Estimates for ideal, clean interfaces

## cubic GaN (110) on an orthorhombic Ca2SnO4 (010) substrate
ML-estimated r²SCAN+rVV10 results
work of separation W_sep: 2.48 J/m2

## Tl (0001)/KCl (001) interface
ML-estimated r²SCAN+rVV10 results
remark: this method failed a lab check: a work of adhesion's change between two substrates
work of separation W_sep: 0.26 J/m2

## TiSi2 (001) (Cmcm) on an orthorhombic Sr2Sn (001) substrate
ML-estimated r²SCAN+rVV10 results
remark: this method failed a lab check: work of separation
work of separation W_sep: 1.12 J/m2

## cubic ZrRu (110) on an orthorhombic OsSb2 (010) substrate
ML-estimated r²SCAN+rVV10 results
remark: this method failed a lab check: work of separation
work of separation W_sep: 2.55 J/m2

## tetragonal TaNi2 (112) on an orthorhombic BaSiO3 (001) substrate
ML-estimated r²SCAN+rVV10 results
remark: this method failed a lab check: work of separation
work of separation W_sep: 1.84 J/m2

## cubic NbC (100) on a cubic MgSe2 (100) substrate
ML-estimated r²SCAN+rVV10 results
remark: this method failed a lab check: work of separation
work of separation W_sep: 0.8 J/m2

## P63/mmc Ru(0001) on P63/mmc Ti2GaC(0001)
ML-estimated r²SCAN+rVV10 results
work of separation W_sep: 5.63 J/m2

## cubic TaC (100) on an orthorhombic IrSi (010) substrate
ML-estimated r²SCAN+rVV10 results
work of separation W_sep: 2.47 J/m2

## Pm-3m HfRu(110) on Cmcm Nb2B3(010)
ML-estimated r²SCAN+rVV10 results
work of separation W_sep: 4.45 J/m2

## cubic FeCo (110) on a hexagonal PdTe (10-10) substrate
ML-estimated r²SCAN+rVV10 results
work of separation W_sep: 2.16 J/m2

## orthorhombic ZrGe2 (010) on a tetragonal MnIr (110) substrate
ML-estimated r²SCAN+rVV10 results
work of separation W_sep: 4.55 J/m2

## Cu3Au (111)/β-gallia-structured Al2O3 (100) interface
ML-estimated r²SCAN+rVV10 results
remark: this method failed a lab check: a work of adhesion's change between two substrates
work of separation W_sep: 0.61 J/m2